A fitted model's guesses for possibly hypothetical materials

We ran ML-DFT (r2SCAN) on Ba2SrS3 (space group Immm) and found that its Debye temperature of the mean phonon frequency is 267 K.
We ran ML-DFT (r2SCAN) on tetragonal PrAgOS (space group #100) and found that its Debye temperature of the mean phonon frequency is 392 K.
We ran ML-DFT (r2SCAN) on AlGa2CrS6 (space group C2/c) and found that its Debye temperature of the mean phonon frequency is 470 K.
When trigonal GaSiS$_{3}$ (space group #162) is calculated with ML-r²SCAN+rVV10, the Debye temperature of the mean phonon frequency is 500 K.
We ran ML-r²SCAN+U on rhombohedral Bi$_{2}$Ta$_{6}$VCl$_{18}$ (space group #148) and found that its Debye temperature of the mean phonon frequency is 349 K.
When rhombohedral GePtO$_{3}$ (space group #148) is calculated with ML-r²SCAN+rVV10, the Debye temperature of the mean phonon frequency is 752 K.
When rhombohedral Rb$_{3}$SbO$_{3}$ (space group #160) is calculated with ML-DFT (r2SCAN), the Debye temperature of the mean phonon frequency is 384 K.
When orthorhombic TlZnAlF$_{6}$ (space group #74) is calculated with ML-DFT (r2SCAN), the Debye temperature of the mean phonon frequency is 534 K.
We ran ML-DFT (r2SCAN) on orthorhombic Gd$_{2}$SeSF$_{2}$ (space group #60) and found that its Debye temperature of the mean phonon frequency is 366 K.
When SiOF2 (space group P21/c) is calculated with ML-r²SCAN+U, the Debye temperature of the mean phonon frequency is 903 K.
We ran ML-r²SCAN+U on monoclinic MnFeTi(SbO$_{4}$)$_{3}$ (space group #9) and found that its Debye temperature of the mean phonon frequency is 731 K.
We ran ML-DFT (r2SCAN) on orthorhombic TiNb (space group #38) and found that its Debye temperature of the mean phonon frequency is 313 K.
We ran ML-DFT (r2SCAN) on cubic Ni$_{3}$Ga (space group #223) and found that its Debye temperature of the mean phonon frequency is 371 K.
When Mn2AlN (space group P63/mmc) is calculated with ML-DFT (r2SCAN), the Debye temperature of the mean phonon frequency is 572 K.
We ran ML-r²SCAN+rVV10 on tetragonal Na$_{2}$CdSiSe$_{4}$ (space group #121) and found that its Debye temperature of the mean phonon frequency is 298 K.
When trigonal Cd$_{2}$Ru(CO)$_{6}$ (space group #162) is calculated with ML-DFT (r2SCAN), the Debye temperature of the mean phonon frequency is 1003 K.
We ran ML-DFT (r2SCAN) on orthorhombic Mn$_{3}$FeC$_{4}$ (space group #71) and found that its Debye temperature of the mean phonon frequency is 803 K.
When BiLaGeO6 (space group P312) is calculated with ML-DFT (r2SCAN), the Debye temperature of the mean phonon frequency is 664 K.
When trigonal Cs$_{2}$MnBr$_{6}$ (space group #147) is calculated with ML-r²SCAN+U, the Debye temperature of the mean phonon frequency is 198 K.
When monoclinic Rb$_{2}$WO$_{4}$ (rubidium tungstate) (space group #12) is calculated with ML-DFT (r2SCAN), the Debye temperature of the mean phonon frequency is 557 K.
When monoclinic RbCrPS$_{7}$ (space group #12) is calculated with ML-r²SCAN+rVV10, the Debye temperature of the mean phonon frequency is 473 K.
When hexagonal Ag$_{6}$Sb$_{5}$Au$_{9}$Se$_{9}$S$_{6}$ (space group #189) is calculated with ML-DFT (r2SCAN), the Debye temperature of the mean phonon frequency is 246 K.
We ran ML-DFT (r2SCAN) on MoO2(NO3)2 (space group P21/c) and found that its Debye temperature of the mean phonon frequency is 1053 K.
When monoclinic Pb$_{2}$Cu$_{2}$HfS$_{5}$ (space group #12) is calculated with ML-DFT (r2SCAN), the Debye temperature of the mean phonon frequency is 308 K.
When tetragonal K$_{2}$PdCl$_{4}$ (potassium tetrachloropalladate(II)) (space group #123) is calculated with ML-r²SCAN+rVV10, the Debye temperature of the mean phonon frequency is 294 K.
When monoclinic SrRhF$_{5}$ (space group #15) is calculated with ML-DFT (r2SCAN), the Debye temperature of the mean phonon frequency is 508 K.
When trigonal KSePo$_{3}$ (space group #162) is calculated with ML-r²SCAN+rVV10, the Debye temperature of the mean phonon frequency is 155 K.
We ran ML-DFT (r2SCAN) on Sr6CaHf(GdO3)6 (space group R-3) and found that its Debye temperature of the mean phonon frequency is 510 K.
We ran ML-DFT (r2SCAN) on tetragonal Hg$_{2}$SnSiP$_{4}$ (space group #82) and found that its Debye temperature of the mean phonon frequency is 424 K.
When tetragonal CdClF (space group #129) is calculated with ML-r²SCAN+rVV10, the Debye temperature of the mean phonon frequency is 354 K.
We ran ML-DFT (r2SCAN) on cubic CrGeO (space group #198) and found that its Debye temperature of the mean phonon frequency is 499 K.
We ran ML-DFT (r2SCAN) on rhombohedral SrSi$_{2}$O$_{2}$N$_{2}$ (space group #161) and found that its Debye temperature of the mean phonon frequency is 972 K.